Surrogate-model predictions

[surrogate HSE06] 2H-WSe2 in P63/mmc, P-on-Se substitution adjacent to the Si-on-W substitution: reaction energy gain for P_Se(-1) + Si_W(-1) → P_Se–Si_W(-2) = -0.42 eV